{"formula": "non-crystalline La0.47Al0.41Zr0.12O1.56", "xc": "ML-r2SCAN+rVV10", "remark": "a learned potential made the glass", "Young's modulus of elasticity [GPa]": 97}